Estimated by a model fitted to DFT

According to ML-estimated r2SCAN, antimony diffusing interstitially in zinc-blende boron arsenide (F-43m) (+1 charge state) has a migration barrier of 1.67 eV.

At the estimated r2SCAN level, iron diffusing interstitially in rutile tin dioxide (P42/mnm) (neutral) shows a migration barrier of 0.42 eV.

According to surrogate HSE06, As on C's site next to interstitial Cr in C (Fd-3m) (remark: shallow levels aren't counted) has a transition level above valence band (+2/+1) of 2.19 eV.

According to surrogate r2SCAN, nitrogen diffusing interstitially in monoclinic zirconium dioxide (P21/c) (+1 charge state) has a migration barrier of 2.36 eV.

At the estimated HSE06 level, N on Al's site next to W on Al's site in wurtzite AlN (P63mc) shows a binding energy (positive if they attract) (N_Al(+1) + W_Al(+3) → N_Al–W_Al(+4)) of -0.96 eV.

According to ML-estimated HSE06, the complex formed by boron incorporated on the zirconium sublattice and lithium in an interstitial position (B_Zr–Li_i) in zircon-type ZrSiO4 has a binding energy (positive if they attract) (between neutral defects) of 6.62 eV.

According to ML-HSE06, the complex formed by tantalum incorporated on the hafnium sublattice and tungsten incorporated on the hafnium sublattice (TaHf–WHf) in monoclinic HZO (HfZrO4) (Pc) (an ordered alloy) has a binding energy (positive if they attract) (Ta_Hf(+1) + W_Hf(+2) → Ta_Hf–W_Hf(+3)) of 0.02 eV.

According to ML-HSE06, titanium diffusing interstitially in wurtzite beryllium oxide (P63mc) (+2 charge state) has a migration barrier of 1.24 eV.

According to ML-estimated HSE06, the complex formed by an aluminum-site vacancy and an oxygen interstitial (V_Al–O_i) in sapphire (aluminum oxide) (remark: shallow levels aren't counted) has a transition level above valence band (-3/-5) of 5.18 eV.

At the estimated HSE06 level, the complex formed by manganese incorporated on the gallium sublattice and iron in an interstitial position (Mn_Ga–Fe_i) in gallium nitride (GaN) (remark: shallow levels aren't counted) shows a transition level below conduction band (+2/+1) of 2.43 eV.

At the ML-predicted HSE06 level, the complex formed by carbon incorporated on the sulfur sublattice and germanium incorporated on the molybdenum sublattice (CS–GeMo) in molybdenite (molybdenum disulphide) (P63/mmc) (remark: shallow levels aren't counted) shows a transition level above valence band (-1/-2) of 0.92 eV.

At the estimated HSE06 level, the complex formed by rhenium incorporated on the hafnium sublattice and rhenium incorporated on the hafnium sublattice (ReHf–ReHf) in ferroelectric orthorhombic hafnia shows a binding energy (positive if they attract) (Re_Hf(0) + Re_Hf(0) → Re_Hf–Re_Hf(0)) of 0.41 eV.

According to ML-predicted HSE06, B on C's site next to Be on Si's site in 3C-SiC (F-43m) (remark: shallow levels aren't counted) has a transition level above valence band (0/-1) of 0.56 eV.

At the surrogate HSE06 level, the complex formed by aluminum incorporated on the silicon sublattice and fluorine in an interstitial position (Al_Si–F_i) in sinoite (disilicon dinitride oxide) shows a binding energy (positive if they attract) (between neutral defects) of 1.36 eV.

According to ML-predicted HSE06, P on Te's site next to S on Te's site in ZnTe (F-43m) has a binding energy (positive if they attract) (between neutral defects) of 0.07 eV.

At the ML-predicted r2SCAN level, nickel diffusing interstitially in rutile titanium dioxide (P42/mnm) (+4 charge state) shows a migration barrier of 1.55 eV.

At the surrogate HSE06 level, cadmium diffusing interstitially in zircon-type hafnium silicate (I41/amd) (+2 charge state) shows a migration barrier of 0.16 eV.

At the ML-HSE06 level, hafnium diffusing interstitially in garnet YAG (Ia-3d) (+2 charge state) shows a migration barrier of 1.4 eV.

At the ML-predicted HSE06 level, Ta on Ga's site next to a vacancy of Ga in beta-Ga2O3 (C2/m) shows a binding energy (positive if they attract) (Ta_Ga(+2) + v_Ga(0) → Ta_Ga–v_Ga(+2)) of 0.72 eV.

At the estimated HSE06 level, the complex formed by iron in an interstitial position and nitrogen in an interstitial position (Fe_i–N_i) in silicon (Si) (remark: shallow levels aren't counted) shows a transition level above valence band (+1/0) of 0.55 eV.

According to surrogate HSE06, the complex formed by germanium incorporated on the magnesium sublattice and a magnesium-site vacancy (GeMg–VMg) in magnesium oxide (MgO) has a binding energy (positive if they attract) (Fermi level at mid-gap) of 2 eV.

According to surrogate HSE06, the complex formed by aluminum incorporated on the germanium sublattice and magnesium incorporated on the germanium sublattice (AlGe–MgGe) in rutile germania (P42/mnm) has a binding energy (positive if they attract) (Al_Ge(0) + Mg_Ge(+1) → Al_Ge–Mg_Ge(+1)) of 0.8 eV.

At the ML-estimated HSE06 level, the complex formed by molybdenum incorporated on the gallium sublattice and a gallium-site vacancy (MoGa–VGa) in gallium antimonide (GaSb) shows a binding energy (positive if they attract) (between neutral defects) of 0.79 eV.

At the ML-predicted HSE06 level, the complex formed by chlorine incorporated on the arsenic sublattice and tellurium incorporated on the arsenic sublattice (ClAs–TeAs) in gallium arsenide (GaAs) shows a binding energy (positive if they attract) (between neutral defects) of 0.3 eV.

According to estimated HSE06, the complex formed by iodine incorporated on the phosphorus sublattice and lithium in an interstitial position (I_P–Li_i) in gallium phosphide (GaP) has a binding energy (positive if they attract) (I_P(+2) + Li_i(+1) → I_P–Li_i(+3)) of -0.7 eV.

At the ML-predicted HSE06 level, the complex formed by germanium incorporated on the yttrium sublattice and tellurium incorporated on the oxygen sublattice (GeY–TeO) in C-type yttria shows a binding energy (positive if they attract) (Fermi level at the conduction band's bottom) of 1.17 eV.

According to estimated r2SCAN, lanthanum diffusing interstitially in ordered zinc-blende SiGe (F-43m) (+3 charge state) has a migration barrier of 1.51 eV.

According to ML-estimated HSE06, Mg on B's site next to Mn on B's site in h-BN (P63/mmc) has a binding energy (positive if they attract) (Mg_B(0) + Mn_B(0) → Mg_B–Mn_B(0)) of 1.75 eV.

According to surrogate HSE06, the complex formed by a tin substitutional and chromium in an interstitial position (Sn_Ge–Cr_i) in germanium (Ge) has a binding energy (positive if they attract) (Fermi level at mid-gap) of 0.08 eV.

According to ML-predicted r2SCAN, rhenium diffusing interstitially in orthorhombic yttrium fluoride (Pnma) (neutral) has a migration barrier of 1.31 eV.

According to ML-HSE06, the complex formed by germanium incorporated on the aluminum sublattice and an arsenic-site vacancy (GeAl–VAs) in aluminum arsenide (AlAs) (remark: shallow levels aren't counted) has a transition level above valence band (+2/0) of 0.91 eV.

At the estimated r2SCAN level, Co migration by the interstitial mechanism in CdTe (F-43m) (zinc-blende, charge +2) shows a migration barrier of 0.45 eV.